amorphous Si16As8Te9Se67 | ML-r2SCAN+rVV10 (remark: a learned potential made the glass) | Young's modulus 12.7 GPa
Y3Zr7Ir4 [C2/m] | ML-r2SCAN | formation energy -0.63 eV per atom
BaY2MnS5 [I4/mcm, #140], neutral missing Ba atom, in the barium-rich limit | ML-r2SCAN | formation energy 6.78 eV
Dy2Al2Si3Ni3S3 [P-62m, #189] | ML-r2SCAN | resistivity at 300 K 36.1 μΩ cm